ML-r²SCAN gives tantalum containing dissolved cadmium at 750 kelvin an intergranular segregation free energy of -0.41 eV. ML-r²SCAN predicts that copper containing dissolved strontium at 450 kelvin has an intergranular segregation free energy of -1.99 eV. ML-r²SCAN gives iridium containing dissolved palladium at 550 kelvin an intergranular segregation free energy of -0.34 eV. ML-r²SCAN predicts that copper containing dissolved bromine at 550 kelvin has an intergranular segregation free energy of -1.14 eV.